Calculated results with some random noise added

wurtzite GaN (P63mc), C on N's site next to Sc on Ga's site
functional: approximate HSE
binding energy E$_{b}$ (positive = bound) for C$_{\mathrm{N}}$[1-] + Sc$_{\mathrm{Ga}}$[0] -> (C$_{\mathrm{N}}$–Sc$_{\mathrm{Ga}}$)[1-]: -0.35 eV

monoclinic HfO2 (P21/c), Ba on Hf's site next to In on Hf's site
functional: approximate HSE
binding energy E$_{b}$ (positive = bound) for Ba$_{\mathrm{Hf}}$[2-] + In$_{\mathrm{Hf}}$[1-] -> (Ba$_{\mathrm{Hf}}$–In$_{\mathrm{Hf}}$)[3-]: -0.44 eV